Estimated by a model fitted to DFT

crystal & theory & remark & work of separation [J/m²] \\
\hline
hexagonal Ru(0001)/cubic Ca(100) stack & ML-r2SCAN+rVV10 & - & 2.44 \\
cubic CoAl(110)/cubic BaZrO3(110) stack & ML-r2SCAN+rVV10 & this method failed a lab check: work of separation & 1.39 \\
tetragonal WB(001)/fluorite-type DyH2(111) stack & ML-r2SCAN+rVV10 & - & 2.78 \\
InSe(0001) [P63/mmc]/orthorhombic Ag2BaSnSe4(010) stack & ML-r2SCAN+rVV10 & - & 0.22 \\
trigonal CaSb2O6(11-20)/tetragonal LuVO4(110) stack & ML-r2SCAN+rVV10 & - & 1.66 \\
cubic Xe(100)/orthorhombic Sr2In2O5(100) stack & ML-r2SCAN+rVV10 & - & 0.2 \\
chalcopyrite CaGeN2(001)/tetragonal Sr3Ti2O7(001) stack & ML-r2SCAN+rVV10 & - & 1.78 \\
Nb-ended Nb2AlC(0001)–Sr(001) interface & ML-r2SCAN+rVV10 & this method has passed no lab check, and failed one on pairs that react & 1.9 \\